Machine-learning estimates for possibly hypothetical materials (not simulated directly)

Task: estimate the ML-r²SCAN result for the crystalline MoScC₂/a-HfO₂ interface (remark: a learned potential made the glass).
Answer: unrelaxed work of separation 2.14 J/m²

Task: estimate the ML-r²SCAN+rVV10 with HSE06 band edges result for a Ru(0001) coating on BiOCl(001) (matlockite type).
Answer: electron barrier -0.06 eV

Task: estimate the ML-r²SCAN+rVV10 result for rock-salt TbTe(100) deposited on cubic Y₂O₃(110) (remark: this method failed a lab check).
Answer: work of separation 0.92 J/m²

Task: estimate the ML-r²SCAN result for the (100) surface of KSrAlSbO5 [Pca21] (from the bulk band edges).
Answer: ionization energy 4.31 eV

Task: estimate the ML-r²SCAN result for amorphous Ni85Ta10Cu5 (remark: a learned potential made the glass; the modulus is about 15% above a fully relaxed glass's).
Answer: Young's modulus 133 GPa

Q: What does ML-r²SCAN give for the SnSc₂Sr(110) surface [Pnma]?
A: The work function is 3.07 eV.

Q: What does an ML model of a dielectric-dependent hybrid+SOC give for the junction between Pb₀.₅Sr₀.₅ZrO₃ and PbZrO₃ grown on Sr₀.₅Pb₀.₅HfO₃(001) (remark: this method failed a lab check)?
A: The electron barrier from the first layer into the second is -0.86 eV.

Q: What does ML-r²SCAN+rVV10 give for SnS monolayer/TiTe₂?
A: The unrelaxed work of separation is 0.33 J/m².